AgBa₂Sb in #225, indium dopant on an antimony site (InSb) by ML-r2SCAN+rVV10 with HSE06 band edges (remark: further charges may be stable) => transition level above valence band (0/-1) 0.1 eV
Cu2CdSiTe4 in I-42m, Ni on Cu's site by ML-r2SCAN+rVV10 with HSE06 band edges (remark: further charges may be stable) => transition level above valence band (0/-1) 1.1 eV
antimony(III) oxyfluoride in #62, carbon dopant on an oxygen site (CO) by ML-r2SCAN+rVV10 with HSE06 band edges (remark: further charges may be stable) => transition level above valence band (0/-1) 1.7 eV
Pr₂(HPO₃)₃·H₂O in #14, magnesium dopant on a praseodymium site (MgPr) by ML-r2SCAN with HSE06 band edges (remark: further charges may be stable; 4f levels left out) => transition level above valence band (0/-1) 1.9 eV
Al₁₀B₁₂O₄₁Ra₈ in #2, native oxygen interstitial (Oᵢ) by ML-hybrid DFT (HSE06) (remark: further charges may be stable) => transition level above valence band (0/-1) 2.5 eV
H₄N₂TeZn in #1, native nitrogen interstitial (Nᵢ) by ML-r2SCAN with HSE06 band edges (remark: further charges may be stable) => transition level above valence band (0/-1) 1.1 eV
lead diselenide in #205, hydrogen at an interstitial site (Hᵢ) by ML-hybrid DFT (HSE06) (remark: further charges may be stable) => transition level above valence band (0/-1) 0.0 eV
GeHg₂O₄ in #70, platinum dopant on a germanium site (PtGe) by ML-hybrid DFT (HSE06) (remark: further charges may be stable) => transition level above valence band (0/-1) 2.2 eV